Surrogate-model predictions

Task: estimate the ML-HSE06 result for C replacing a Hf atom paired with S on the O site in monoclinic HfO2 (remark: shallow levels aren't counted).
Answer: E_C − ε(+4/+2) 3.62 eV